ML estimates for real and hypothetical materials

Task: estimate the ML-HSE06 on a learned potential's paths result for oxygen diffusion via vacancies in MgTiO₃ (R3̄, No. 148) (ion charge: -2, path: the easiest).
Answer: migration energy barrier 0.90 eV

Q: What does ML-HSE06 + spin-orbit coupling give for the interface of Zn₀.₈₇₅Cd₀.₁₂₅Se₀.₃₁₂₅Te₀.₆₈₇₅ with AlAs (substrate: GaSb(001)) (remark: this method failed a lab check)?
A: The band offset CBM(AlAs) − CBM(Zn₀.₈₇₅Cd₀.₁₂₅Se₀.₃₁₂₅Te₀.₆₈₇₅) is -0.20 eV.